Approximate values from a learned model (not calculations)

CN4Si3Zn2 in F222 | ML-r²SCAN | mean electron mass: 0.42 electron masses
MgSiN2 in I-42d | ML-r²SCAN | mean electron mass: 0.43 electron masses
Ra3Fe2WO9 in C2/m | ML-r2SCAN+U | mean electron mass: 2.9 electron masses
P4Si11Zn in C2/c | ML-r²SCAN | mean electron mass: 0.38 electron masses
O25Sb16 in I-42m | ML-r²SCAN | mean electron mass: 2.55 electron masses
BeCsSe3Tb in Cmcm | ML-r²SCAN | mean electron mass: 0.59 electron masses
Ag4Pd3O8 in R32 | ML-r2SCAN+U | mean electron mass: 1.24 electron masses
F6LuMn in I4/mmm | ML-r2SCAN+U | mean electron mass: 1.45 electron masses